| compound | method | remark | Schottky barrier to the conduction band [eV] |
|---|---|---|---|
| GaN (000-1) with a La2Sn5 overlayer | ML-r²SCAN with HSE06 band edges | this method failed a lab check | 1.23 |